# Properties predicted by machine learning (not simulated directly)

crystal; symmetry; functional; mean lattice thermal conductivity with one isotope of each element at 300 K by the Boltzmann equation in r2SCAN [W/(m K)]
AgAl5Se8; F-43m; ML-r2SCAN+rVV10; 2.30